Approximate values: calculated results with some random noise added.

The approximate DFT-HSE06 migration barrier (along [0 0 1]) for Ar migration by the interstitial mechanism in HfSiO4 (I41/amd, zircon-type, charge 0) is about 0.24 eV.
The approximate DFT-HSE06 functional places the migration barrier (along [1 0 0]) for bromine diffusing interstitially in hafnium zirconium oxide (HfZrO4) (Pc, ordered ferroelectric, -1 charge state) (remark: In r2SCAN a form with the displaced host atom further from the guest, or the host further rearranged, lies up to 0.6 eV below the lowest compact form) at about 1.0 eV.
For migration of the Cd_Be–V_Be pair in beryllium oxide (BeO) (P63mc, wurtzite, -2 charge state), the migration barrier (within the (0 0 1) plane) expected from approximate DFT-HSE06 is about 1.99 eV.
Using approximate DFT-r2SCAN, we find that the migration barrier (in all three dimensions) for magnesium diffusing interstitially in titanium oxide (TiO2) (I41/amd, anatase, +2 charge state) is about 0.7 eV.
Property: migration barrier (within the (-1 0 2) plane); system: sodium diffusing interstitially in zirconium oxide (ZrO2) (P21/c, monoclinic, +1 charge state); approximate DFT-r2SCAN value: 3.07 eV.
For zirconium diffusing interstitially in GeO2 (P42/mnm, rutile, +4 charge state) (remark: In r2SCAN a form with the displaced host atom further from the guest, or the host further rearranged, lies up to 0.6 eV below the lowest compact form), the approximate DFT-HSE06 migration barrier (in all three dimensions) is 1.86 eV.
Result for migration of the Nb_Hf–V_Hf pair in hafnium oxide (HfO2) (P21/c, monoclinic, -3 charge state), approximate DFT-r2SCAN level, migration barrier (along [0 0 1]): 3.46 eV.
Property: migration barrier (within the (0 0 1) plane); system: Ni migration by the interstitial mechanism in MoS2 (P63/mmc, bulk 2H, charge 0); approximate DFT-r2SCAN value: 1.3 eV.
Density functional theory with approximate DFT-r2SCAN puts the migration barrier (in all three dimensions) for chromium diffusing interstitially in indium phosphide (InP) (+1 charge state, unpaired electrons: 5) at about 0.63 eV.
With the approximate DFT-r2SCAN functional, the migration barrier (along [0 0 1]) for chlorine diffusing interstitially in tin oxide (SnO2) (P42/mnm, rutile, -1 charge state) works out to 0.14 eV.
The migration barrier (in all three dimensions) for nitrogen diffusing interstitially in calcium fluoride (CaF2) (Fm-3m, fluorite-type, -1 charge state, unpaired electrons: 2), according to approximate DFT-HSE06, is 0.26 eV.
For silver diffusing interstitially in gallium oxide (Ga2O3) (C2/m, β-phase, +1 charge state), approximate DFT-r2SCAN gives the migration barrier (along [0 1 0]) as 0.1 eV.
Checked the approximate DFT-r2SCAN migration barrier (along [0 0 1]) for gold diffusing interstitially in Si3N4 (P63/m, β-phase, +1 charge state) and got about 0.07 eV.
Q: What is the approximate DFT-HSE06 migration barrier (along [0 1 0]) for hafnium diffusing interstitially in yttrium fluoride (YF3) (Pnma, orthorhombic, +4 charge state) (remark: The lowest form's or the saddle's largest moves, in the smaller cell and then in HSE06, add up to over 0.8 Å, so HSE06's value is less sure)? A: 1.66 eV.
System: fluorine diffusing interstitially in titanium silicide (TiSi2) (Fddd, C54); functional: approximate DFT-r2SCAN; migration barrier (along [3 0 -1]): 0.17 eV.
